Rough figures, taken from calculations and perturbed at random

crystal	system	theory	remark	result
monoclinic ZrO2	C_O-Ti_Zr complex	approximate HSE06	some electrons of C_O–Ti_Zr(-3) may be the host's own	ε(-2/-3) − E_V 4.41 eV
2H-MoS2	Cl on the S site paired with substitutional Cl on the S sublattice	approximate HSE06	at or just beyond a band edge in HSE06	0/-1 thermodynamic level (from VBM) 1.57 eV
hafnon (HfSiO4)	empty O lattice site next to N on the O sublattice	approximate HSE06	the host may rearrange around N_O–v_O(+7); N_O–v_O(+7) may not be converged; the host may rearrange around N_O–v_O(+6); N_O–v_O(+6) may not be converged	ε(+7/+6) − E_V 0.02 eV
rutile GeO2	F_O-N_O complex	approximate HSE06	F_O–N_O(+6) may not be converged; F_O–N_O(+4) may not be converged; the host may rearrange around F_O–N_O(+6)	(+6/+4) level measured from the valence band maximum 0.49 eV